Estimates from a network trained on simulations for materials that may not exist (not calculations)

Y2Cu2Mg (space group Immm) / ML-r2SCAN / ΔHf -0.19 eV/atom
UMoClO4 (space group No. 4) / ML-r2SCAN (remark: without LO-TO splitting) / maximum zone-center phonon frequency (no LO-TO splitting) 749 cm^-1